Machine-learning estimates, not calculations

[estimated r2SCAN+rVV10] Fm-3m TiC(100) on Fm-3m Au(110): work of interfacial separation = 1.88 J/m^2
[estimated r2SCAN+rVV10] SrNbO3(100) on a Li(110) substrate: work of interfacial separation = 1.04 J/m^2
[estimated r2SCAN+rVV10] Rh(110) on a MoP(10-11) substrate: work of interfacial separation = 4.37 J/m^2
[estimated r2SCAN+rVV10] W2B(101) with a Be(0001) overlayer (remark: this method has passed no lab check, and failed one on pairs that react): work of separation (WoS) = 4.57 J/m^2
[estimated r2SCAN+rVV10] P-3m1 PdTe2(0001) on P63/mmc Li3P(0001) (remark: this method failed a lab check: work of separation): work of interfacial separation = 0.81 J/m^2
[estimated r2SCAN+rVV10] LaPd3(100) on a Cu3Al(001) substrate: work of interfacial separation = 3.27 J/m^2
[estimated r2SCAN+rVV10] LiPb(10-11) on a NbP(001) substrate: work of interfacial separation = 2.38 J/m^2
[estimated r2SCAN+rVV10] LaS(100) on a PbSe(110) substrate (remark: this method failed a lab check: work of separation): work of interfacial separation = 0.97 J/m^2